Machine-learning estimates, not calculations

When a TiSi₂(010) [Fddd]/CsCl-type SmRh(111) stack is calculated with ML-predicted r2SCAN+rVV10, the interface separation energy is 3.72 J m⁻².
When a hexagonal Pt₂Ge(101̄0)/rutile IrO₂(100) stack is calculated with ML-predicted r2SCAN+rVV10, the interface separation energy is 2.38 J m⁻².
We ran ML-predicted r2SCAN+rVV10 on a hexagonal NbN(101̄0)/TaN(101̄1) [P6̄2m] stack and found that its interface separation energy is 2.08 J m⁻².
We ran ML-predicted r2SCAN+rVV10 on R-3 ZnTiO3(0001) on F-43m AlSb(111)B and found that its interface separation energy is 1.7 J m⁻².
When a tetragonal Y₂BiO₂(001)/tetragonal HfO₂(100) stack is calculated with ML-predicted r2SCAN+rVV10 (remark: this method failed a lab check: work of separation), the interface separation energy is 1.61 J m⁻².
We ran ML-predicted r2SCAN+rVV10 on Im-3m W(110) on P63/mmc Ti2AlN(0001) and found that its interface separation energy is 6.09 J m⁻².
When a cubic YMg(110)/spinel MgSc₂S₄(110) stack is calculated with ML-predicted r2SCAN+rVV10 (remark: this method failed a lab check: work of separation), the interface separation energy is 1.58 J m⁻².
When a hexagonal SrAg₅(101̄0)/α-Ga(100) stack is calculated with ML-predicted r2SCAN+rVV10, the interface separation energy is 1.64 J m⁻².